Approximate values: calculated results with some random noise added.

The short answer is that the approximate r2SCAN meta-GGA energy relative to the main interface site (in place of N, in the first atomic layer of In0.25Ga0.75N) for C in place of N at the interface of In0.25Ga0.75N on GaN(0001) (2.85×10¹⁴ per cm²) is about 0.0 eV.
Next is Mo hopping between interstitial positions in hexagonal La₂O₃ (No. 164, doubly positive) (remark: The lowest form's or the saddle's largest moves, in the smaller cell and then in HSE06, add up to over 0.8 Å, so HSE06's value is less sure; If the spin changes on the way, to 2 unpaired electrons, the barrier in r2SCAN could be as low as 2.43 eV; If the spin changes on the way, to 2 unpaired electrons, the barrier in HSE06 could be as low as 2.43 eV), where approximate r2SCAN meta-GGA puts the migration barrier (within the (0 0 1) plane) at about 2.48 eV.
Approximate r2SCAN+rVV10 with HSE06 band edges puts the electron barrier for ThN(110) on CuAlS₂(110) (remark: this method failed a lab check: a barrier's change between two metals on one substrate) at about 0.48 eV.
Question: For Te in the Pd matrix (T = 700 K), what is the free energy of segregation to grain boundaries in approximate r2SCAN meta-GGA? Answer: about -0.6 eV.
Question: For Ca on Ga's site next to Zr on Ga's site in beta-Ga2O3 (C2/m), what is the binding energy (positive if they attract) (between neutral defects) in approximate HSE06 hybrid DFT? Answer: about 3.73 eV.
According to approximate r2SCAN+rVV10 with HSE06 band edges, the hole barrier from the lower sheet into the upper for W₀.₇₅Mo₀.₂₅Te₂/MoSe₂ bilayer (remark: this method failed a lab check: barrier for holes) equals -0.3 eV.
Result for the complex formed by substitutional B on the Si site and a C-on-Si antisite defect in 3C-SiC (No. 216), approximate HSE06 hybrid DFT level, binding energy (positive if they attract) (between neutral defects): 0.41 eV.
The transition level above valence band (0/-1) that approximate PBE0 assigns to the complex formed by substitutional Al on the B site and a N vacancy in hexagonal BN (remark: Al_B–v_N(-1) has rearranged away from the named sites) is about 4.00 eV.
The migration barrier (along [0 1 0]) for diffusion of the N_O-V_O complex in β-Ga₂O₃ (No. 12, singly negative), according to approximate r2SCAN meta-GGA, is 4.08 eV.
What does approximate r2SCAN+rVV10 with HSE06 band edges give for the conduction offset (film less substrate) of the Sr₂PdO₃(001)/PbClF(001) heterojunction? about 1.50 eV.
